ML-r²SCAN gives Ag1 Cu2 Dy2 Hf4 Ti2 Zn1 (P3m1, no. 156) a second-order elastic constant C12 of 69 GPa.